Estimates for ideal, clean interfaces

ML-predicted r²SCAN+rVV10 predicts that a film of AlInP₂(100) [zincblende (110)] on SmSF(001) has an interface separation energy of 0.77 J m⁻². ML-predicted r²SCAN+rVV10 predicts that a film of LaPd₃(100) on BaCl₂(100) (remark: this method failed a lab check: work of separation) has an interface separation energy of 0.6 J m⁻². ML-predicted r²SCAN+rVV10 predicts that Fm-3m Ag(100) on P63/mcm Nb5N6(10-10) has an interface separation energy of 2.26 J m⁻². ML-predicted r²SCAN+rVV10 gives a film of ZrS(001) on Zr₅Si₃(10-10) an interface separation energy of 2.24 J m⁻².